{"compound": "YN12", "space_group": "I4/mmm", "method": "ML-DFT (r2SCAN)", "G [GPa]": 16}
{"compound": "a-SiO2/(Tc,Pr)O_x/a-HfO2 (Tc:Pr = 75:25 in the interlayer)", "method": "ML-DFT (r2SCAN)", "remark": "a learned potential made the glass; this method failed a lab check; the HfO2 is largely crystalline", "V_t shift [V]": -0.33}
{"compound": "ruthenium iridium phosphide RuIrP", "space_group": "F-43m, No. 216", "system": "ruthenium–iridium anti-site defect pair, charge: 0", "method": "ML-DFT (r2SCAN)", "site-exchange energy for two neighboring atoms [eV]": 0.1}
{"compound": "platinum in rhodium at 550 K", "method": "ML-DFT (r2SCAN)", "grain boundary segregation free energy [eV]": -0.2}
{"compound": "zirconium niobium iron nitride ZrNbFe2N3", "space_group": "P-3, No. 147", "method": "ML-DFT-PBEsol", "intrinsic resistivity at 300 K [μΩ cm]": 72}
{"compound": "amorphous BN:H (33 at.% B, 39 at.% N and 28 at.% H, ρ = 3.210 g/cm³)", "method": "ML-r²SCAN+rVV10", "remark": "a learned potential made the glass", "tensile modulus [GPa]": 574}
{"compound": "amorphous Cu61B23W16", "method": "ML-DFT (r2SCAN)", "remark": "a learned potential made the glass", "ρ [g/cc]": 10.5}
{"compound": "In(001) contact on SrSi6N8(010)", "method": "ML-r²SCAN+rVV10 with HSE06 band edges", "remark": "this method failed a lab check", "Φ_Bn [eV]": 2.3}
{"compound": "LaOPZn", "space_group": "P4/nmm, No. 129", "system": "Mg_Zn", "method": "ML-hybrid DFT (HSE06)", "remark": "further charges may be stable", "donor level (1+/0) above E_v [eV]": 0.0}
{"compound": "Pm-3m PdCu3(100) on P-3m1 Zr5Te6(11-20), fit 3", "method": "ML-r²SCAN+rVV10", "remark": "this method failed a lab check", "ideal work of separation [J m⁻²]": 2.3}
{"compound": "Ag2Al4CuO12Sb", "space_group": "Immm, No. 71", "system": "neutral V_O, O-rich conditions", "method": "ML-DFT (r2SCAN)", "defect formation enthalpy ΔH_f [eV]": 2.0}
{"compound": "Ag3Sn(100) contact on InAs(110)", "method": "ML-r²SCAN+rVV10 with HSE06 band edges", "remark": "this method failed a lab check", "Φ_Bn [eV]": -0.3}